Surrogate-model predictions for known or invented materials

amorphous Co64B25Sc11 by ML-DFT (r2SCAN) (remark: a learned potential made the glass; the modulus is about 15% above a fully relaxed glass's) -> E 168 GPa
monolayer PdSe$_2$/TiC (100) interface by ML-r2SCAN+rVV10 -> W$_{ad}$ (unrelaxed) 0.98 J m⁻²
SrCu$_2$F$_6$ in #148 by ML-r2SCAN+U -> conduction-band effective mass 31 m_0
monolayer SnS/Zn (10-10) interface by ML-r2SCAN+rVV10 with HSE06 band edges (remark: this method failed a lab check) -> n-type SBH 0.94 eV
Sr$_{0.5}$Pb$_{0.5}$HfO$_3$/Ba$_{0.5}$Pb$_{0.5}$Hf$_{0.5}$Ti$_{0.5}$O$_3$, pseudomorphic on BaHf$_{0.25}$Ti$_{0.75}$O$_3$(001) by an ML model of a dielectric-dependent hybrid + SOC (remark: this method failed a lab check) -> valence band lineup (Sr$_{0.5}$Pb$_{0.5}$HfO$_3$ measured from Ba$_{0.5}$Pb$_{0.5}$Hf$_{0.5}$Ti$_{0.5}$O$_3$) 0.26 eV
A15 Nb$_3$Au (100)/orthorhombic Sb$_2$S$_3$ (100) junction by ML-r2SCAN+rVV10 (remark: this method failed a lab check) -> work of separation 2.89 J m⁻²
K$_2$TlLaI$_6$ in #146 by ML-hybrid DFT (HSE06) -> estimated energy gap 4.02 eV
LiMgAlO3 in Imm2 by ML-r2SCANh -> total (electronic + ionic) dielectric constant 11.5
ScPt$_2$Cd (110) surface in #62 by an ML model of the study of adsorption in HSE06 (starting from r2SCAN's structures) -> adsorption energy E$_{ads}$ of CO calculated with the HSE06 hybrid functional -1.35 eV
Al$_7$BN$_8$ (010) surface in #8 by ML-r2SCAN+rVV10 -> surface energy σ 2.37 J m⁻²
CsCd$_2$RhV$_3$O$_{11}$(OH) in #2 by ML-DFT (r2SCAN) -> shear modulus 26.5 GPa
Fm-3m Al(110) on Pmn21 AgCd2GaS4(100) by ML-r2SCAN+rVV10 (remark: this method failed a lab check) -> work of separation 0.98 J m⁻²